crystal & symmetry & functional & bulk modulus [GPa] \\
\hline
BaCaPtZn & P3m1, trigonal & ML-r2SCAN+rVV10 & 29 \\
Sc2ZrWPt4 & P4/mmm, tetragonal & ML-r2SCAN & 188 \\
Mo4PdInN2 & P2/m, monoclinic & ML-r2SCAN & 227 \\
Sr3Li4TaSbO10 & R-3c & ML-r2SCAN & 103 \\